A fitted model's guesses for real and hypothetical materials (not simulated directly).

Calculations on TlFeF3 (space group C2/c, #15) with ML-r2SCAN+U and HSE06 yield a low-frequency dielectric constant of 15.5.
With ML-r2SCAN+rVV10 with HSE06 band edges, we obtain for a film of Ir(111) on Hf-terminated SrHfO3(010) (orthorhombic perovskite type) a ΦBn of 3.07 eV.
With ML-r2SCAN+rVV10 with HSE06 band edges, we obtain for the rock-salt KH(100)/tetragonal ZrO2(001) heterojunction a valence band offset of KH with respect to ZrO2 of 3.05 eV.
Calculations on Ta3Nb3Co2N2 (space group Cmcm, #63) with ML-r2SCAN, quasi-harmonic to first order yield an αV/3 at 300 K (r2SCAN) of 6.2 ×10⁻⁶ K⁻¹.
With ML-DFT (r2SCAN), we obtain for the (2-1-11) facet of Ba3O2S (space group P3, #143) a valence band maximum below the vacuum level of 3.32 eV.
With ML-r2SCAN+rVV10, we obtain for Pnma Sb2Se3(100) on I-42d CuGaSe2(110) (remark: this method failed a lab check) a W_sep of 0.28 J/m2.
With ML-r2SCAN+rVV10 with HSE06 band edges, we obtain for ML HfSe2 supported on Ta2Se (remark: this method failed a lab check) a ΦBn of 0.18 eV.
With ML-DFT (r2SCAN), we obtain for the (130) facet of NbFe (space group Pmmm, #47) a WF of 3.98 eV.